Estimated by a model fitted to DFT

the Pb(001)–Ti-terminated Ti<sub>5</sub>Si<sub>3</sub>(10−11) interface was studied in estimated r²SCAN+rVV10 (remark: this method has passed no lab check, and failed one on pairs that react), where its work of separation equals 1.9 J/m².